## (1 3 1)-oriented CoFeB surface in Fmmm, orthorhombic
ML-DFT (r2SCAN) results
directionally averaged tensile surface stress: 2.89 N/m